A fitted model's guesses for real and hypothetical materials

When a largely disordered Al₃Zr/a-HfO₂ stack, interfacial oxygen 2 nm⁻² is calculated with ML-r2SCAN (remark: a learned potential made the glass), the unrelaxed work of separation is 2.69 J/m². We ran ML-r2SCAN on a crystalline WZrN₂/a-ZrO₂ stack (remark: a learned potential made the glass) and found that its unrelaxed work of separation is 1.66 J/m². We ran ML-r2SCAN on a crystalline AgIr/a-ZrO₂ stack (remark: a learned potential made the glass) and found that its unrelaxed work of separation is 1.10 J/m². We ran ML-r2SCAN on a crystalline NbRu/a-HfSiO₄ stack (remark: a learned potential made the glass) and found that its unrelaxed work of separation is 2.26 J/m². We ran ML-r2SCAN on a CoPt/a-HfO₂ stack (remark: a learned potential made the glass) and found that its unrelaxed work of separation is 1.79 J/m². We ran ML-r2SCAN on Ti3Ba on amorphous HfSiO4 (remark: a learned potential made the glass) and found that its unrelaxed work of separation is 2.25 J/m². When W3Ir on amorphous HfSiO4 is calculated with ML-r2SCAN (remark: a learned potential made the glass), the unrelaxed work of separation is 1.79 J/m². We ran ML-r2SCAN on a CrY/a-SiO₂ stack (remark: a learned potential made the glass) and found that its unrelaxed work of separation is 2.91 J/m².